Machine-learning estimates, not calculations

{"formula": "KI(110) (Fm-3m) covered by Ta(100) (Im-3m)", "xc": "ML-predicted r²SCAN+rVV10", "remark": "this method failed a lab check: work of separation", "interface separation energy [J/m^2]": 0.52}
{"formula": "CuInS2(101) (I-42d) covered by PbTi3O7(001) (P21/m)", "xc": "ML-predicted r²SCAN+rVV10", "interface separation energy [J/m^2]": 0.62}
{"formula": "LaNbO4(110) (C2/c) covered by TaNi3(001) (Pmmn)", "xc": "ML-predicted r²SCAN+rVV10", "remark": "this method failed a lab check: work of separation", "interface separation energy [J/m^2]": 1.17}
{"formula": "BaO(100) (Fm-3m) covered by Ti(0001) (P63/mmc)", "xc": "ML-predicted r²SCAN+rVV10", "remark": "this method failed a lab check: work of separation", "interface separation energy [J/m^2]": 1.52}
{"formula": "BaPbO3(121) (Imma) covered by YGe3(010) (Cmcm)", "xc": "ML-predicted r²SCAN+rVV10", "remark": "this method failed a lab check: work of separation", "interface separation energy [J/m^2]": 4.51}
{"formula": "Li2Te(110) (Fm-3m) covered by V3S(110) (I-42m)", "xc": "ML-predicted r²SCAN+rVV10", "remark": "this method failed a lab check: work of separation", "interface separation energy [J/m^2]": 0.89}
{"formula": "AuSn(0001) (P63/mmc) covered by Nb3Pt(111) (Pm-3n)", "xc": "ML-predicted r²SCAN+rVV10", "interface separation energy [J/m^2]": 3.73}
{"formula": "P-6m2 NbN(10-12) on Pm-3m KMgF3(110)", "xc": "ML-predicted r²SCAN+rVV10", "remark": "this method failed a lab check: work of separation", "interface separation energy [J/m^2]": 1.44}